Approximate values from a learned model:

trigonal CrGeSbO6 (P-31c, No. 163) by ML-r2SCAN+U -> estimated smallest direct band-gap energy Eg,dir 2.66 eV
BaMnTeO6 (P42nm) by ML-r2SCAN+U -> universal elastic anisotropy (AU) 1.63
K6Li12ZnH6O8F4 (Cm) by ML-r2SCAN and r2SCAN+rVV10 -> reflectance R (hν < Eg) 0.0473
tetragonal PtPd4Ga4 (I4/m, No. 87) by ML-r²SCAN -> 450 nm reflectance 48.6 %
tetragonal Sr2IrPt3Sb4 (P-4m2, No. 115) by ML-r²SCAN -> formation energy with SOC -0.72 eV atom⁻¹
tetragonal Dy2Ru4GaGe3 (P-4m2, No. 115) by ML-r²SCAN -> ρ 9.7 g/cc
rhombohedral AgTl4SnS8 (R3m, No. 160) by ML-r²SCAN -> daylight transmittance of a 10 nm film 62.4 %
tetragonal Mg5TaCd6Ni4Pt9 (P4/mmm, No. 123) by ML-r²SCAN -> 12 component of the elastic stiffness tensor in Voigt notation 109 GPa